CeCuCl₆ [C2/m] / ML-r²SCAN+rVV10 / average electron effective mass: 15.4 m0
bilayer Na2Zr(SeH)6 / ML-r²SCAN+rVV10 (remark: this method failed a lab check) / work of separation: 0.264 J m⁻²